{"compound": "Cs3KTe2", "space_group": "P-4m2", "method": "ML-r2SCAN+rVV10", "electron effective mass [electron masses]": 0.33}
{"compound": "non-crystalline Se-Sb-Ge (27 at.% Sb and 27 at.% Ge, balance Se)", "method": "ML-r2SCAN with HSE06's shift", "remark": "a learned potential made the glass; this method failed a lab check", "predicted Tauc gap [eV]": 0.75}
{"compound": "RbV3NiSO7F4", "space_group": "#15", "method": "ML-r2SCAN+U", "remark": "without LO-TO splitting", "highest zone-center phonon [cm⁻¹]": 1137}
{"compound": "GaSb0.625As0.375/In0.875Ga0.125As0.5Sb0.5 heterojunction, (001) orientation, at the in-plane lattice constant of InP", "method": "ML-HSE06 with spin–orbit coupling", "remark": "this method failed a lab check", "hole barrier from the first layer into the second [eV]": -0.17}
{"compound": "non-crystalline Si19.9Al13.6Ca7.9O39.9N18.8", "method": "ML-r2SCAN+rVV10", "remark": "a learned potential made the glass", "Young's modulus [GPa]": 125}
{"compound": "Mn5Te (manganese telluride)", "space_group": "#2", "system": "(01-1) surface", "method": "ML-r²SCAN", "surface energy [J/m²]": 0.79}
{"compound": "Be3Zn3Mo2N8 (beryllium zinc molybdenum nitride)", "space_group": "#31", "system": "Mo_N", "method": "ML-r2SCAN with HSE06 band edges", "remark": "further charges may be stable", "transition level above valence band (+1/0) [eV]": 2.45}
{"compound": "Cr-Ga-Cu-Os compound Cr5Ga3CuOs3", "space_group": "#71", "method": "ML-r²SCAN", "formation energy [eV per atom]": -0.04}
{"compound": "Si3WO9", "space_group": "#9", "method": "ML-r²SCAN", "formation energy [eV per atom]": -2.74}
{"compound": "RbBiSiS4", "space_group": "P21/c", "system": "S on Si's site, in the growth that favours it most", "method": "ML-r2SCAN+rVV10 with HSE06 band edges", "remark": "further charges may be stable", "formation energy with Fermi level in mid gap [eV]": 1.57}
{"compound": "Cu2Si2O5", "space_group": "P21", "system": "C on O's site", "method": "ML-HSE06", "remark": "further charges may be stable", "transition level above valence band (+1/0) [eV]": 0.32}
{"compound": "SrYScO4 (strontium yttrium scandium oxide)", "space_group": "#1", "method": "ML-r²SCAN", "mean linear thermal expansion at 300 K [ppm/K]": 9.2}
{"compound": "InGeP(010) surface", "space_group": "#31", "method": "ML-r²SCAN", "surface energy [J/m²]": 0.68}
{"compound": "BePt on amorphous ZrO2", "method": "ML-r²SCAN", "remark": "a learned potential made the glass", "unrelaxed work of separation [J/m²]": 2.66}
{"compound": "ZnTa2O6", "space_group": "P42/mnm", "system": "interstitial Sn, in the growth that favours it most", "method": "ML-r2SCAN with HSE06 band edges", "remark": "further charges may be stable", "formation energy with Fermi level in mid gap [eV]": 0.23}
{"compound": "Y6AgSe2S3", "space_group": "#12", "method": "ML-HSE06", "predicted band gap [eV]": 0.00}
{"compound": "amorphous SiO2/HfO2 interface modified by an oxide layer of 75 at.% P and 25 at.% Ca on a cation basis", "method": "ML-r²SCAN", "remark": "a learned potential made the glass; this method failed a lab check; the HfO2 is largely crystalline", "threshold shift [V]": -0.546}
{"compound": "rhombohedral RbTmO2(10-14)/cubic Cs2SnCl6(110)", "method": "ML-r2SCAN+rVV10", "remark": "this method failed a lab check", "work of separation [J/m²]": 0.25}
{"compound": "hexagonal Dy(0001)/tetragonal K2HgO2(001)", "method": "ML-r2SCAN+rVV10", "remark": "this method failed a lab check", "work of separation [J/m²]": 2.68}
{"compound": "amorphous Al36Sb33Y31 oxide", "method": "ML-r²SCAN", "remark": "a learned potential made the glass", "predicted gap with tail states [eV]": 3.40}
{"compound": "Mg5Pd4Al4", "space_group": "I4/m", "method": "ML-r²SCAN", "plasma frequency [eV]": 5.10}
{"compound": "Al0.5625Ga0.4375As0.9375Sb0.0625/GaAs0.8125Sb0.1875 on GaAs(001)", "method": "ML-HSE06 with spin–orbit coupling", "remark": "this method failed a lab check", "hole barrier from the first layer into the second [eV]": -0.49}
{"compound": "ordered Mg0.125Zn0.875O", "space_group": "#216", "method": "ML-r²SCAN", "static dielectric constant": 8.3}
{"compound": "amorphous SiO2/HfO2 with an oxide layer of 75% C and 25% Nb", "method": "ML-r²SCAN", "remark": "a learned potential made the glass; this method failed a lab check; the HfO2 is largely crystalline", "threshold shift [V]": -0.431}